Source of all values: a machine-learned model estimating the named method's output, not calculations or measurements. Some random noise has been added.

For reference, the ML-estimated r2SCAN segregation energy (dopant energy at the best interface site minus that inside the semiconductor) for the N-on-Si substitution at the Zn/Si(110) interface (remark: an idealized interface) is -2.44 eV.
For SiGe, ordered as zinc blende (the real alloy is random) containing substitutional Pd on the Si site and Pt occupying one Ge site as nearest neighbours, we find the ML-estimated HSE06 neutral binding energy (referenced to the two isolated neutral defects, positive if pairing is favoured) to be 0.60 eV.
The segregation energy per dopant atom that ML-estimated r2SCAN assigns to the B_Ge substitutional defect at the plane of contact between Mo3Ge and Ge(110) (remark: an idealized interface) is -0.6 eV.
With ML-estimated HSE06, the capture energy (drop in energy on adding one neutral interstitial to the neutral cluster) for the defect in germanium made by adding the Fe_i defect to a vacancy decorated with two Al on adjacent substitutional sites is about 2.42 eV.
The table lists the ML-estimated HSE06 neutral-pair binding energy (positive when the pair is more stable than its separate neutral parts) for the Cd_Al substitutional defect directly beside the Te-on-O substitution in θ-Al2O3 as about 1.3 eV.
The ML-estimated r2SCAN prediction for the interfacial segregation energy (energy at the preferred interface site, taking the semiconductor interior as zero) of Cu3Se2 on Si(001) with an extra Cu atom between lattice sites at the interface (remark: an idealized interface) is -1.5 eV.
Here the dopant segregation energy (positive if the dopant prefers the semiconductor interior to every interface site) for interstitial Ni at the plane of contact between amorphous ZrO1.71N0.19 and SiGe3(001) (remark: an idealized interface; a learned potential made the glass) is given by ML-estimated r2SCAN as -1.0 eV.
We report the ML-estimated r2SCAN minimum segregation energy (interface minus semiconductor interior, at the most favourable site) for an extra vanadium atom between lattice sites at the interface of RhSi on SiGe(110) (remark: an idealized interface) as -2.13 eV.
For the interfacial work of separation of the Pt(001)/scheelite-type SrMoO4(112) junction incorporating H impurities at 6.5e14 cm⁻² (remark: not checked against measurements), ML-estimated r2SCAN yields about 0.39 J/m2.
Q: What is the ML-estimated HSE06 pair binding energy (neutral charge states, negative if unbound) for interstitial Al as a nearest neighbour of Ta substituting for Ge in SiGe, ordered as zinc blende (the real alloy is random)? A: 1.8 eV.
